According to ML-r2SCAN+rVV10, B20.3Al11.9Si10.2O35.7N21.9 glass (remark: a learned potential made the glass) has an E of 107 GPa. According to ML-r2SCAN+rVV10, chromium-silicon-nitrogen-hydrogen glass (8 at.% Cr, 29 at.% Si, 47 at.% N and 16 at.% H, 2.278 g/cc) (remark: a learned potential made the glass) has an E of 154 GPa. According to ML-r2SCAN+rVV10, amorphous Ni70Mo21Ge9 oxide (remark: a learned potential made the glass) has an E of 82 GPa. At the ML-r2SCAN+rVV10 level, Si25.8Al19.5O2.7N52 glass (remark: a learned potential made the glass) shows an E of 246 GPa. At the ML-r2SCAN+rVV10 level, aluminum-tellurium glass (7 at.% Al and 93 at.% Te) (remark: a learned potential made the glass) shows an E of 19.6 GPa. At the ML-r2SCAN+rVV10 level, amorphous B46Si29Al25 oxide (remark: a learned potential made the glass) shows an E of 51.6 GPa. According to ML-r2SCAN+rVV10, amorphous Sn76Ga21Zn3 oxide (remark: a learned potential made the glass) has an E of 130 GPa. At the ML-r2SCAN+rVV10 level, IGZO glass (Ga:In:Zn = 39:34:27) (remark: a learned potential made the glass) shows an E of 104 GPa. At the ML-r2SCAN+rVV10 level, Na-doped Al2O3 glass (18 cation % Na) (remark: a learned potential made the glass) shows an E of 122 GPa. According to ML-r2SCAN+rVV10, amorphous Bi85N9C6 at 2.267 g/cm³ (remark: a learned potential made the glass) has an E of 38.9 GPa. According to ML-r2SCAN+rVV10, Mg/Si-doped Al2O3 glass (8 cation % Mg and 6 cation % Si) (remark: a learned potential made the glass) has an E of 151 GPa. According to ML-r2SCAN+rVV10, Si-P-Sr-O glass (cation ratio Si:P:Sr = 50:33:17) (remark: a learned potential made the glass) has an E of 52.5 GPa.